Output of a DFT surrogate for real and hypothetical materials (not calculations):

Compound  Space group  Theory  Reflectance at 450 nm [%]
orthorhombic Y4V3As2S3  C222_1, orthorhombic  ML-r2SCAN  37.5
tetragonal Sc5Ni4Ag  P4/mmm, tetragonal  ML-r2SCAN  36.4